Surrogate-model predictions

{"formula": "R-3m sodium lutetium sulfide (0001) with a Fm-3m lithium antimonide (111) overlayer", "xc": "ML-estimated r2SCAN+rVV10", "work of separation per unit area [J/m²]": 0.77}
{"formula": "R-3m CdCN2(01-12) on Fm-3m MgS(100)", "xc": "ML-estimated r2SCAN+rVV10", "work of separation per unit area [J/m²]": 0.48}